formula; space group; system; method; remark; result
Li₃NpPu₂S₆; No. 12; point defect V_Li, in the growth limit that most favours this defect; ML-r²SCAN with HSE06 band edges; further charges may be stable; defect formation energy at mid-gap 0.15 eV
ScSbO₄; No. 13; point defect V_Sc, in the growth limit that most favours this defect; ML-r²SCAN with HSE06 band edges; further charges may be stable; defect formation energy at mid-gap 4.79 eV
Li₄CdZnS₄; No. 111; point defect S_Zn, in the growth limit that most favours this defect; ML-r²SCAN with HSE06 band edges; further charges may be stable; defect formation energy at mid-gap 2.10 eV
SrCa₂Se₃; No. 164; point defect Sn_Se, in the growth limit that most favours this defect; ML-r²SCAN+rVV10 with HSE06 band edges; further charges may be stable; defect formation energy at mid-gap 2.25 eV
ZrCoSb; F-43m; interstitial H, in the growth that favours it most; ML-r²SCAN with HSE06 band edges; further charges may be stable; defect formation energy at mid-gap 1.16 eV
Cd₃(AsO₄)₂; No. 14; point defect Al_Cd, in the growth limit that most favours this defect; ML-r²SCAN with HSE06 band edges; further charges may be stable; defect formation energy at mid-gap -0.03 eV
Pt₂GeSnSeS₃; No. 8; point defect Hᵢ; an ML model of the study of a defect (r²SCAN, against HSE06's band edges); further charges may be stable; defect formation energy E_f (EF at midgap, most favorable chemical potentials) 1.02 eV
Na2Al2CuTeAsSe5; Pm; Si on As's site, in the growth that favours it most; ML-r²SCAN with HSE06 band edges; further charges may be stable; defect formation energy at mid-gap 1.32 eV
Ge₃I₄Br₂; No. 12; point defect Te_I; an ML model of the study of a defect (r²SCAN+rVV10, against HSE06's band edges, with one trapped carrier's self-interaction removed); further charges may be stable; defect formation energy E_f (EF at midgap, most favorable chemical potentials) 0.01 eV
Th₄SeSN₄; No. 52; point defect V_Th, in the growth limit that most favours this defect; ML-r²SCAN with HSE06 band edges; further charges may be stable; defect formation energy at mid-gap 5.07 eV
MgBeTe₂; No. 92; point defect Te_Be, in the growth limit that most favours this defect; ML-r²SCAN with HSE06 band edges; further charges may be stable; defect formation energy at mid-gap 1.63 eV
Rb₂GdLuO₄; No. 1; point defect Luᵢ, in the growth limit that most favours this defect; ML-r²SCAN with HSE06 band edges; further charges may be stable; defect formation energy at mid-gap 3.40 eV